About these data: all values are estimated by a machine-learned model of the named method and are neither calculated nor measured. Some random noise has been added.

Result for a defect pair in Ge (Fd-3m) with Ti on a host lattice site next to vanadium at an interstitial site, estimated HSE06 level, pair stabilization energy (energy saved by combining two neutral defects into a neutral complex): 1.3 eV.
This section concerns Li at an interstitial site added to a monovacancy with four Al substituted in its first shell in Ge, whose trap binding energy (last interstitial only, all species neutral, positive if trapped) in estimated HSE06 is about 1.0 eV.
Q: What is the estimated HSE06 pair binding energy for the first-neighbour pair formed by W substituting for Ge and a single Bi atom replacing Ge in germanium (remark: all defects neutral)? A: 1.0 eV.
Question: For a single Fe interstitial bound to a monovacancy with two Al substituted in its first shell in germanium (remark: all defects neutral), what is the incremental interstitial binding energy in estimated HSE06? Answer: 2.5 eV.
Turning to H on the Ge sublattice as a nearest neighbour of a single Se atom replacing Si in SiGe, ordered as zinc blende (the real alloy is random), the estimated HSE06 neutral-pair binding energy (positive when the pair is more stable than its separate neutral parts) amounts to 2.4 eV.
Note on the C interstitial and Be on the Ge sublattice on neighbouring sites in SiGe (F-43m): pair binding energy (energy of the isolated neutral defects minus that of the neutral pair) with estimated HSE06 is about 1.9 eV.
Estimated HSE06 predicts the interstitial trapping energy (energy before capture minus energy after, neutral charge states throughout) for the complex formed when the Ti_i defect joins the Bi4V cluster in germanium to be about 1.2 eV.
The estimated HSE06 incremental binding energy (separate cluster and interstitial minus the combined complex, all neutral) for the defect in germanium made by adding a single Pt interstitial to a complex of one vacancy and three Ga on adjoining lattice sites is 4.0 eV.
Result for substitutional Ag on the Ge site and the Ta-on-Ge substitution on neighbouring sites in Ge (Fd-3m), estimated HSE06 level, binding energy (neutral pair relative to its separate neutral parts, positive if bound): 1.3 eV.
We report the estimated HSE06 pair binding energy (neutral charge states, negative if unbound) for substitutional Ga on the Si site next to the vanadium-on-Ge substitution in SiGe (F-43m) as 0.8 eV.
Based on estimated HSE06, the complex binding energy (sum of the two neutral formation energies minus that of the neutral pair) for Ga on a host lattice site and an extra C atom between lattice sites on neighbouring sites in germanium is estimated at 1.3 eV.
What does estimated HSE06 give for the trapping energy (energy released when the neutral cluster binds one more neutral interstitial) of germanium containing the Co interstitial attached to the vacancy-centred TeV cluster? about 2.9 eV.
Modelling the complex formed when a single Zr interstitial joins a vacancy decorated with four C on adjacent substitutional sites in Si (Fd-3m) (remark: all defects neutral) with estimated HSE06, one finds that the binding energy of the added interstitial is 5.7 eV.
[estimated HSE06] The incremental interstitial binding energy for the F interstitial trapped by a monovacancy with four C substituted in its first shell in Si (Fd-3m) (remark: all defects neutral) is 1.3 eV.
Next is the Y-on-Si substitution and a single S interstitial on neighbouring sites in SiGe, ordered as zinc blende (the real alloy is random), where estimated HSE06 puts the pairing energy (isolated neutral defects minus neutral pair, positive if bound) at 1.83 eV.
What does estimated HSE06 give for the neutral complex binding energy of a defect pair in SiGe, ordered as zinc blende (the real alloy is random) with a single F interstitial next to one Mn atom in an interstitial position? about 0.4 eV.
The short answer is that the estimated HSE06 binding energy for the F_Si substitutional defect and Nb at an interstitial site side by side in SiGe (remark: all defects neutral) is about 2.4 eV.
The estimated HSE06 result for the incremental binding energy (separate cluster and interstitial minus the combined complex, all neutral) of Ge containing one H atom in an interstitial position attached to the B2V cluster is 3.3 eV.
